Machine-learning estimates, not calculations

When Pca21 PtGeSe(100) deposited on P4/nmm PbBrF(001) is calculated with estimated r2SCAN+rVV10, the work per unit area to separate the interface into two free surfaces is 0.41 J/m^2.
We ran estimated r2SCAN+rVV10 on La(111) on Al-ended Ti2AlC(0001) (211 MAX structure) (remark: this method has passed no lab check, and failed one on pairs that react) and found that its reversible work per unit area to separate the interface into two free surfaces is 2.22 J/m^2.
We ran estimated r2SCAN+rVV10 on Cmcm ZrSi2(021) deposited on P63/mcm Zr5Al3C(10-10) and found that its work per unit area to separate the interface into two free surfaces is 3.02 J/m^2.
When P-421c Pd4Se(110) on Pnma Ru2Si(001) is calculated with estimated r2SCAN+rVV10, the work per unit area to separate the interface into two free surfaces is 3.77 J/m^2.
We ran estimated r2SCAN+rVV10 on Pm-3m ScPt(111) deposited on Fm-3m Al(110) and found that its work per unit area to separate the interface into two free surfaces is 3.4 J/m^2.
We ran estimated r2SCAN+rVV10 on Fd-3m Ti2C(100) on Pm-3m TiIr3(100) and found that its work per unit area to separate the interface into two free surfaces is 4.94 J/m^2.
We ran estimated r2SCAN+rVV10 on P-3m1 Nd2O2S(0001) deposited on R-3m KErTe2(10-11) and found that its work per unit area to separate the interface into two free surfaces is 0.39 J/m^2.
When R-3m CaGa2As2(10-14) deposited on Fd-3m ZnAl2O4(111) is calculated with estimated r2SCAN+rVV10, the work per unit area to separate the interface into two free surfaces is 2.05 J/m^2.
We ran estimated r2SCAN+rVV10 on I41md TaAs(101) on P21/m PbTi3O7(001) (remark: this method failed a lab check: work of separation) and found that its work per unit area to separate the interface into two free surfaces is 1.18 J/m^2.
We ran estimated r2SCAN+rVV10 on Fm-3m Ni(100) on Pnma PtGe(011) and found that its work per unit area to separate the interface into two free surfaces is 2.97 J/m^2.
When Zr(0001) on NbB(111) (CrB structure) is calculated with estimated r2SCAN+rVV10 (remark: this method has passed no lab check, and failed one on pairs that react), the reversible work per unit area to separate the interface into two free surfaces is 4.53 J/m^2.
When Fd-3m LaNi2(110) deposited on Im-3m Nb(110) is calculated with estimated r2SCAN+rVV10, the work per unit area to separate the interface into two free surfaces is 3.33 J/m^2.
When P63/mmc NbSe2(0001) deposited on Cmcm SrSn(010) is calculated with estimated r2SCAN+rVV10, the work per unit area to separate the interface into two free surfaces is 1.24 J/m^2.
We ran estimated r2SCAN+rVV10 on P41212 TeO2(101) on P3121 AlAsO4(0001) and found that its work per unit area to separate the interface into two free surfaces is 1.23 J/m^2.
When P63/mcm Y5Ge3(0001) on Cmcm YSi(010) is calculated with estimated r2SCAN+rVV10, the work per unit area to separate the interface into two free surfaces is 1.85 J/m^2.
We ran estimated r2SCAN+rVV10 on P3121 GeO2(10-11) on Fm-3m Rb2PbCl6(110) and found that its work per unit area to separate the interface into two free surfaces is 0.32 J/m^2.